Compound & Symmetry & Case & Method & Remark & Result \\
\hline
HgNa$_{2}$GeS$_{4}$ & Pc & vacant germanium site (VGe), in the growth that favours it most & ML-r2SCAN with HSE06 band edges & further charges may be stable & formation energy with Fermi level in mid gap 1.84 eV \\
3C-SiC (001) with a VPd$_{3}$ overlayer & - & - & ML-r2SCAN with HSE06 band edges & this method failed a lab check & electron barrier 0.70 eV \\
InCu$_{4}$Th & F$\bar{4}$3m & (211) face & ML-DFT (r2SCAN) & - & work function 3.81 eV \\
Ta$_{16}$Sc$_{15}$SbO$_{64}$ & C2 & at 300 K & ML-DFT (r2SCAN) & - & isotopically pure lattice thermal conductivity 3.15 W/(m K) \\
a-SiO$_{2}$/tin oxide/a-HfO$_{2}$ heterostructure & - & - & ML-DFT (r2SCAN) & a learned potential made the glass; this method failed a lab check; the HfO2 is largely crystalline & threshold shift -0.016 V \\
amorphous As$_{0.37}$Te$_{0.29}$Ga$_{0.22}$S$_{0.12}$ & - & - & ML-r2SCAN+D3 & a learned potential made the glass & formation energy -0.16 eV/atom \\
Ti4CAs3 & P2/c & (121) surface & ML-DFT (r2SCAN) & - & work function 4.36 eV \\
amorphous Sn$_{0.49}$Ta$_{0.31}$La$_{0.2}$O$_{2.06}$ & - & - & ML-r2SCAN+rVV10 & a learned potential made the glass & formation energy -2.58 eV/atom \\
bilayer Sb$_{3}$Te$_{2}$ & - & - & ML-r2SCAN+rVV10 & this method failed a lab check & work of separation 0.371 J/m² \\
Ca8ZnCd3Cu12Ge16 & R-3m & - & ML-DFT (r2SCAN) & - & energy of formation -0.34 eV/atom \\
amorphous Hf46Cr36Al18 oxide & - & - & ML-r2SCAN+rVV10 & a learned potential made the glass & density 6.54 g/cm³ \\
Nb$_{2}$TaHfRb$_{2}$N$_{6}$ & Cm & (31$\bar{1}$) face & ML-DFT (r2SCAN) & - & work function 2.09 eV \\